Approximate values from a learned model.

compound, symmetry, case, functional, ionization energy [eV]
O9Ta3Y, "P2_13, No. 198", "(1 1 0) face, from the bulk band edges", ML-hybrid DFT (HSE06), 9.2
AsK2P2, "Fddd, No. 70", "(0 0 1) face, from the bulk band edges", ML-r²SCAN+rVV10, 2.3
ClO3ScSr2, "P-42_1m, No. 113", "(2 0 1) face, from the bulk band edges", ML-hybrid DFT (HSE06), 5.6
zinc-blende BeO, -, "(1 1 0) face, from the bulk band edges", ML-DFT (r2SCAN), 7.9
SnF4, I4/mmm, "(001) surface, from the bulk band edges", ML-hybrid DFT (HSE06), 12.0
Mg2HgTe3, Cc, "(001) surface, from the bulk band edges", ML-r²SCAN+rVV10, 6.1
Ag8Ba16O32Sc7Y, "I4/mmm, No. 139", "(0 0 1) face, from the bulk band edges", ML-hybrid DFT (HSE06), 3.9
AsCd2LaO6, "Cmc2_1, No. 36", "(1 3 0) face, from the bulk band edges", ML-hybrid DFT (HSE06), 7.0